Approximate values from a learned model for materials that may not exist (not calculations)

1. orthorhombic YTlF4 (No. 52): ML-DFT-HSE06 birefringence 0.029
2. monoclinic Ta2Ba2O7 (No. 15): ML-DFT-HSE06 birefringence 0.085
3. tetragonal ZnCdSi2Sb4 (No. 82): ML-DFT-r2SCAN birefringence 0.022
4. Gd7YBr3Cl21 (Fdd2): ML-DFT-HSE06 birefringence 0.033
5. orthorhombic CaLa2O4 (No. 55): ML-r²SCAN, of the electrons alone, at long wavelengths birefringence 0.054
6. CaYGe4N7 (P63mc): ML-DFT-r2SCAN birefringence 0.022
7. triclinic CsLuC2O6 (No. 2): ML-DFT-HSE06 birefringence 0.129
8. tetragonal GaYN2 (No. 123): ML-DFT-HSE06 birefringence 0.118
9. BiCuTe2 (P21/m): ML-DFT-HSE06 birefringence 0.882
10. monoclinic BiLa2AsO3 (No. 12): ML-DFT-r2SCAN birefringence 1.030
11. Li2ZnTiO4 (Pmn21): ML-r²SCANh, of the electrons alone, at long wavelengths birefringence 0.073
12. monoclinic VSrPO6 (No. 12): ML-r²SCAN, of the electrons alone, at long wavelengths birefringence 0.248
13. cubic rubidium lead trifluoride (RbPbF3) (No. 221): ML-DFT-HSE06 birefringence 0.000
14. triclinic Gd3GaO3Se3 (No. 2): ML-r²SCAN and PBEsol birefringence 0.151
15. hexagonal Ga8La6Ba2O19 (No. 173): ML-HSE06, of the electrons alone, at long wavelengths birefringence 0.021
16. orthorhombic InAcO3 (No. 74): ML-DFT-HSE06 birefringence 0.036
17. rhombohedral Al6TeO12 (No. 148): ML-HSE06, on the structure from r²SCAN, of the electrons alone, at long wavelengths birefringence 0.020
18. trigonal Sc2O2Se (No. 164): ML-r²SCAN, of the electrons alone, at long wavelengths birefringence 0.033
19. rhombohedral Al3Pa3LuK3O15 (No. 146): ML-DFT-r2SCAN birefringence 0.033
20. orthorhombic copper dinitrate (Cu(NO3)2) (No. 61): ML-DFT-HSE06 birefringence 0.103
21. Sc2MoO6 (Cccm): ML-r²SCANh, of the electrons alone, at long wavelengths birefringence 0.149
22. rhombohedral RbTi2N3O12 (No. 148): ML-DFT-r2SCAN birefringence 0.061
23. rhombohedral Ga10NiO16 (No. 160): ML-r²SCAN0, of the electrons alone, at long wavelengths birefringence 0.015
24. rhombohedral HfLi8O6 (No. 148): ML-DFT-HSE06 birefringence 0.024